Machine-learning estimates, not calculations

formula	theory	remark	work of separation [J/m²]
VTc(100) grown on Hf3Ge(100)	ML-r2SCAN+rVV10	-	5
Bi2Ru2O7(111) grown on RbHoS2(0001)	ML-r2SCAN+rVV10	this method failed a lab check: work of separation	0.4
ScPd3(110) grown on InSb(110)	ML-r2SCAN+rVV10	this method failed a lab check: work of separation	2.3
Imma MgB7(010) on Fd-3m MgAl2O4(110)	ML-r2SCAN+rVV10	-	2
Li(110)/Mo-terminated MoB2(0001)	ML-r2SCAN+rVV10	this method has passed no lab check, and failed one on pairs that react	2.1
SrMoO4(001) grown on Ag2ZnSnS4(001)	ML-r2SCAN+rVV10	-	0.6
Ce(001)/NiSi(210)	ML-r2SCAN+rVV10	this method has passed no lab check, and failed one on pairs that react	3.4
Hf2Si(001) grown on FeRh(110)	ML-r2SCAN+rVV10	-	3.9
Zr3AlN(001) grown on Y2BiO2(101)	ML-r2SCAN+rVV10	-	1.8
Li(110)/TaSi2(11−21)	ML-r2SCAN+rVV10	this method has passed no lab check, and failed one on pairs that react	2.2
TiAl3(001) grown on CaGe2O5(010)	ML-r2SCAN+rVV10	this method failed a lab check: work of separation	1
Cmc21 MoP2(010) on Pnma Cr3C(001)	ML-r2SCAN+rVV10	-	5.1